Estimates for ideal, clean interfaces

Cr2O3 (10-11) (R-3c)/ZnWO4 (010) (P2/c) interface by surrogate r2SCAN+rVV10 -> ideal work of separation (W_sep) 0.8 J/m^2
Co (110) (Fm-3m)/LuRh2 (110) (Fd-3m) interface by surrogate r2SCAN+rVV10 -> ideal work of separation (W_sep) 3.77 J/m^2
ZrTe5 (010) (Cmcm)/CaMg2Bi2 (0001) (P-3m1) interface by surrogate r2SCAN+rVV10 (remark: this method failed a lab check: work of separation) -> ideal work of separation (W_sep) 0.38 J/m^2
AlAsO4 (01-12) (P3121)/SiGe (110) (F-43m) interface by surrogate r2SCAN+rVV10 -> ideal work of separation (W_sep) 1.55 J/m^2
Mg (0001) (P63/mmc)/Ti3AlN (111) (Pm-3m) interface by surrogate r2SCAN+rVV10 -> ideal work of separation (W_sep) 2.12 J/m^2
Fm-3m CoSi2(111) on Fm-3m Al(111) by surrogate r2SCAN+rVV10 -> ideal work of separation (W_sep) 2.16 J/m^2
TlF (001) (Pbcm)/MgCN2 (01-12) (R-3m) interface by surrogate r2SCAN+rVV10 -> ideal work of separation (W_sep) 0.44 J/m^2
CdF2 (110) (Fm-3m)/BN (110) (F-43m) interface by surrogate r2SCAN+rVV10 -> ideal work of separation (W_sep) 0.96 J/m^2